Estimates for ideal, clean interfaces

LuIr$_{2}$ (110) on Cr$_{2}$AlC (0001) | ML-predicted r2SCAN+rVV10 | work of separation: 4.7 J/m²
CoGe (001) on CuAlTe$_{2}$ (103) | ML-predicted r2SCAN+rVV10 (remark: this method failed a lab check: work of separation) | work of separation: 2.1 J/m²
BaAg$_{5}$ (0001) on RhTe (10-10) | ML-predicted r2SCAN+rVV10 | work of separation: 1.2 J/m²
I4/mmm Y2BiO2(103) on Pm-3m FeNi3(110) | ML-predicted r2SCAN+rVV10 | work of separation: 1.9 J/m²
P21/m TaS3(10-2) on Pm-3n V3Sb(110) | ML-predicted r2SCAN+rVV10 | work of separation: 3.7 J/m²
ScSb (100) on TiB (101) | ML-predicted r2SCAN+rVV10 | work of separation: 2.4 J/m²
Pt$_{2}$Te$_{3}$ (0001) on K$_{2}$PdCl$_{4}$ (100) | ML-predicted r2SCAN+rVV10 (remark: this method failed a lab check: work of separation) | work of separation: 0.2 J/m²
ThSe (100) on Fe$_{2}$B (101) | ML-predicted r2SCAN+rVV10 | work of separation: 2.7 J/m²
TaB (010) on Nb$_{2}$B$_{3}$ (111) | ML-predicted r2SCAN+rVV10 | work of separation: 4.6 J/m²
TeO$_{2}$ (101) on LuNiSb (110) | ML-predicted r2SCAN+rVV10 | work of separation: 1.7 J/m²
InP (110) on PtAs$_{2}$ (100) | ML-predicted r2SCAN+rVV10 | work of separation: 1.5 J/m²
δ-NbN (100) on Ti$_{2}$AlC (0001) | ML-predicted r2SCAN+rVV10 | work of separation: 3.9 J/m²